ML-r²SCAN predicts that Pt13Zn3 [Amm2] has a highest plasma frequency ω_p in any direction of 4.75 eV.
ML-r²SCAN gives CaGa3(BO3)4 [R32, rhombohedral] a C33 of 213 GPa.
ML-r²SCAN gives Ti6ZnAg [P-6m2, hexagonal] a highest plasma frequency ω_p in any direction of 2.03 eV.
ML-r2SCAN+rVV10 gives HgCdS2 [Pna2_1, orthorhombic] a predicted dE_g^dir/d ln V of -1.81 eV.
ML-r²SCAN predicts that Y6Mg4GaPRu [P-62m, hexagonal] has a vibrational contribution to the free energy at 50 K of 27.9 meV/atom.
ML-r²SCAN predicts that Hf2Pt4InSn3 [P-4m2, tetragonal] has a ⟨ε_2^inter⟩ (800–2500 nm) of 23.9.
ML-r2SCAN+U predicts that Cs4Cu6O5 [P-62c, hexagonal] has a vibrational contribution to the free energy at 100 K of 32.4 meV/atom.
ML-r²SCAN gives TaNi2Pd [P4/mmm] a lowest plasmon energy of 14.0 eV.
ML-r2SCAN+U+rVV10 shifted to the HSE06 gap gives Li6NiCl8 [Fm-3m, cubic] a V_d of 41.5.
ML-r²SCAN gives Ce14Ga7PtRh14Au [Immm] a cohesive energy per atom of 5.26 eV atom⁻¹.
ML-HSE06+SOC predicts that Al0.8125Ga0.1875As/AlAs0.6875P0.3125 on AlAs(001) has a predicted band gap of AlAs0.6875P0.3125 of 1.92 eV.
ML-HSE gives C14H12O10Ba2S2 [P2_1/c, monoclinic] a predicted E_g^dir (with SOC) of 4.40 eV.
ML-r2SCAN shifted to the HSE06 gap+SOC predicts that RbKSnGe [Ama2, orthorhombic] has a predicted absorption onset relative to the band gap of 0.138 eV.
ML-r2SCAN+rVV10 predicts that Sr8SnGe3Sb16S40 [Pc, monoclinic] has an average phonon frequency of 176 1/cm.
ML-r2SCAN+rVV10 shifted to the HSE06 gap gives N36H44 [P-1, triclinic] a V_d of 48.3.
ML-r2SCAN+rVV10 with HSE06 band edges gives B on Si's site in GeSiS3 [P21/c] (in the growth that favours it most) (remark: further charges may be stable) a formation energy in the +1 charge state with the Fermi level at the valence band maximum of 0.93 eV.
ML-r²SCAN gives YRuMg2Ga4 [R-3m, rhombohedral] an unscreened free-carrier plasma energy ħω_p of 3.94 eV.
ML-r2SCAN+rVV10 gives WRuN4H4 [P-6m2, hexagonal] a cohesive energy per atom of 4.67 eV atom⁻¹.
ML-r2SCAN+rVV10 predicts that Li2GePuCl8 [Pm] has a hole density-of-states effective mass of 2.73 m_e.
ML-r²SCAN gives NdPtPb [P-62m, hexagonal] an imaginary part of the interband dielectric function at 2 eV of 22.4.
ML-r²SCAN gives La2Pt3ZnP4 [P-4m2, tetragonal] an imaginary part of the interband dielectric function at 1 eV of 25.7.
ML-r²SCAN gives La3Y3SiGeAs [Immm, orthorhombic] an imaginary part of the interband dielectric function at 1.25 eV of 18.2.
ML-HSE06+SOC predicts that an In0.8125Al0.1875As0.5625P0.4375/InAlAs (In fraction 0.3125) heterostructure grown on InP(001) has a predicted band gap of In0.3125Al0.6875As of 1.72 eV.
ML-r2SCAN+rVV10 predicts that SrTe (100) covered by LiF (100) has a potential step due to the interface dipole of -0.98 eV.